Rough figures, taken from calculations and perturbed at random.

For reference, the approximate DFT-r2SCAN top of the highest hop in which the guest moves for vacancy-mediated vanadium diffusion on the Co sublattice in cubic CoSi2 (Fm-3m, fluorite-type) (remark: The search reached its limit of time before it had tried every likely hop, so a lower path is likelier than usual) is about 3.09 eV.
The entry for a P_Si-F_C pair in 4H-SiC records the approximate DFT-r2SCAN binding energy (positive if they attract) (F_C(+1) + P_Si(+1) → F_C–P_Si(+2)) as about 0.1 eV.
Approximate DFT-HSE06 predicts the top of the highest hop in which the guest moves for V_Zn-mediated Ti_Zn diffusion in cubic ZnTe (F-43m, zinc-blende, q = 0) to be 0.93 eV.
When F on O's site next to S on O's site in α-quartz SiO2 (P3221) (remark: the host may rearrange around F_O(0)) is treated with approximate DFT-HSE06, the binding energy (positive if they attract) (between neutral defects) is about 0.6 eV.
Using approximate r2SCAN+rVV10 with HSE06 band edges, we find that the electron barrier from the lower sheet into the upper for the TiNBr/CdI2 vdW heterojunction is -1.8 eV.
Entry for a H_i-V_Mo pair in molybdenite (MoS2) (P6_3/mmc): approximate DFT-HSE06 binding energy (positive if they attract) (v_Mo(-1) + H_i(+1) → v_Mo–H_i(0)) = about 1.60 eV.
The predicted transition level above valence band (+2/+1) for O_C in diamond (C), using approximate DFT-r2SCAN, is about 0.0 eV.
For reference, the approximate DFT-r2SCAN valence band offset (In0.5Al0.5As less InP) for the In0.5Al0.5As/InP(001) interface is 0.2 eV.
When P-4m2 Si3Ge(112) [diamond structure (110)] on Pbca ZnAs(010) is treated with approximate r2SCAN+rVV10 with HSE06 band edges, the valence offset (film less substrate) is about 0.6 eV.
With approximate DFT-HSE06, the binding energy (positive if they attract) (Fermi level at the conduction band's bottom) for a Si_Hf-F_O pair in tetragonal HfSiO4 (I4_1/amd) (remark: F_O–Si_Hf(-5) can rearrange into a lower defect; some electrons of F_O–Si_Hf(-5) may be the host's own; F_O–Si_Hf(-5) may not be converged; the host may rearrange around F_O(-1)) is about 0.03 eV.
